Crystal  Theory  Barrier height ΦBn [eV]
LaOBr(001)/Os(0001) interface  ML-r²SCAN+rVV10 with HSE06 band edges  1.73
Sr-ended SrZrO3(010)/Bi(0001) interface  ML-r²SCAN+rVV10 with HSE06 band edges  3.04
Ca-ended CaTiO3(010)/Cu3Au(111) interface  ML-r²SCAN+rVV10 with HSE06 band edges  1.29
Ti-ended CaTiO3(010)/Rh(001) interface  ML-r²SCAN+rVV10 with HSE06 band edges  0.88
Al(111) on CaTiO3(001) (orthorhombic perovskite structure)  ML-r²SCAN+rVV10 with HSE06 band edges  0.02
SnO2-ended BaSnO3(001)/RuAl(110) interface  ML-r²SCAN+rVV10 with HSE06 band edges  -0.26
YF3(111)/Mo(110) interface  ML-r²SCAN+rVV10 with HSE06 band edges  3.65
LaOCl(001)/Ag(111) interface  ML-r²SCAN+rVV10 with HSE06 band edges  1.64
BaSO4(100)/Cu(001) interface  ML-r²SCAN+rVV10 with HSE06 band edges  3.10
Si2N2O(110)/Os(0001) interface  ML-r²SCAN+rVV10 with HSE06 band edges  4.31
Ca(111) on LaScO3(100) (orthorhombic perovskite structure)  ML-r²SCAN+rVV10 with HSE06 band edges  1.25
Mg-ended KMgF3(001)/Fe(110) interface  ML-r²SCAN+rVV10 with HSE06 band edges  4.21
Ni(111) on SrMoO4(112) (scheelite structure)  ML-r²SCAN+rVV10 with HSE06 band edges  1.06
SrMoO4(001)/TiN(001) interface  ML-r²SCAN+rVV10 with HSE06 band edges  0.44
Sr-ended SrHfO3(010)/CuPd(110) interface  ML-r²SCAN+rVV10 with HSE06 band edges  3.03
SrMoO4(001)/Ni(111) interface  ML-r²SCAN+rVV10 with HSE06 band edges  0.99
KBr(001)/V(110) interface  ML-r²SCAN+rVV10 with HSE06 band edges  1.10
Zr-ended SrZrO3(010)/Re(0001) interface  ML-r²SCAN+rVV10 with HSE06 band edges  1.91
LaPO4(010)/Mo(110) interface  ML-r²SCAN+rVV10 with HSE06 band edges  3.05
quartz-type GeO2(0001)/Cu3Au(111) interface  ML-r²SCAN+rVV10 with HSE06 band edges  0.52
CdF2(111)/K(110) interface  ML-r²SCAN+rVV10 with HSE06 band edges  -0.25
Mg-ended KMgF3(001)/Al3Sc(111) interface  ML-r²SCAN+rVV10 with HSE06 band edges  3.83
CaWO4(112)/Cd(0001) interface  ML-r²SCAN+rVV10 with HSE06 band edges  1.04
Si-ended La2SiO5(010)/Fe(110) interface  ML-r²SCAN+rVV10 with HSE06 band edges  2.02